Crystal & Symmetry & System & Theory & Result \\
\hline
Fe2Mo4Re3Sn3 & P2_1 & (001) surface & an ML model of the study of adsorption in HSE06+D4 (starting from r²SCAN's structures) & adsorption energy of CO by HSE06+D4 -2.24 eV \\
Bi5Li6O10Si6 & R-3m & (01-15) surface & ML-r2SCAN meta-GGA & adsorption energy of F by r2SCAN -2.07 eV \\
Al2As2CaO7 & P-1 & (100) surface & an ML model of the study of adsorption in HSE06 (starting from r²SCAN's structures) & adsorption energy of F by HSE06 1.29 eV \\
Y2Au2Ga3 & C2/m & (40-1) surface & an ML model of the study of adsorption in HSE06 (starting from r²SCAN's structures) & adsorption energy of HCOO by HSE06 -3.01 eV \\
Al3Se & Pm-3m & (111) surface & an ML model of the study of adsorption in HSE06 (starting from r²SCAN's structures) & adsorption energy of OH by HSE06 -1.06 eV \\
AsAuSb2 & P4mm & (111) surface & an ML model of the study of adsorption in HSE06+D4 (starting from r²SCAN's structures) & adsorption energy of H by HSE06+D4 -0.01 eV \\
PdZn2 & Pnma & (210) surface & ML-RPBE & adsorption energy of OH by RPBE 0.01 eV \\
Rh8Pt & I4/mmm & (001) surface & an ML model of the study of adsorption in HSE06 (starting from r²SCAN's structures) & adsorption energy of O by HSE06 0.55 eV \\